According to ML-r2SCAN+rVV10, C2/m Ca3V2O8(100) on C2/m HgCdO2(100) (remark: this method failed a lab check) has a W_sep of 0.95 J/m2.
At the ML-r2SCAN+rVV10 with HSE06 band edges level, Te on Sb's site in Sb2Te2S (C2/m) (in the growth that favours it most) (remark: further charges may be stable) shows a formation energy (E_F = E_g/2) of 0.52 eV.
At the ML-r2SCAN meta-GGA level, glassy 96.4SiO2–3.6Sc2O3 (mol%) (remark: a learned potential made the glass) shows a ΔE_form of -2.96 eV atom⁻¹.
According to ML-r2SCAN+U+rVV10, Ti2Nb4V4O11 (C2/m) has an enthalpy of formation of -2.43 eV atom⁻¹.
At the ML-HSE06 hybrid DFT level, amorphous Se16Si18Te66 (remark: a learned potential made the glass) shows a predicted bandgap without tail states of 1.56 eV.
According to ML-r2SCAN meta-GGA, crystalline MoTaN2 in contact with amorphous zirconia, with 4.5 interfacial O atoms per nm² (remark: a learned potential made the glass; this method failed a lab check) has a metal gate effective work function of 4.54 eV.
According to ML-r2SCAN+rVV10, Ti26H36Cd2N2Te6 (P-1) has a predicted VBM–CBM gap of 0.00 eV.
At the ML-HSE06 hybrid DFT level, KNp3O8 (C2/c) shows a high-frequency relative permittivity of 4.27.
At the ML-r2SCAN with HSE06's shift level, glassy As22Sb12Te40S26 (remark: a learned potential made the glass; this method failed a lab check) shows a predicted Tauc-plot optical bandgap of 0.86 eV.
At the ML-r2SCAN meta-GGA level, the (100) surface of Ca-Cd-W compound CaCdW (#62) shows a work function Φ of 2.60 eV.
At the ML-r2SCAN meta-GGA level, neutral V_C in Nb10U6Sm6Pr4C9 (#160) (C-rich) shows a formation energy of 2.19 eV.
According to ML-HSE06 hybrid DFT, Ca3Cu3P4O16 (#14) has a high-frequency relative permittivity of 2.94.